Surrogate-model predictions

According to ML-predicted DFT-HSE06, B on the Be site complexed with a vanadium interstitial defect in wurtzite beryllium oxide (remark: shallow levels aren't counted) has a (+/2+) thermodynamic transition level above the valence band edge of 5.65 eV.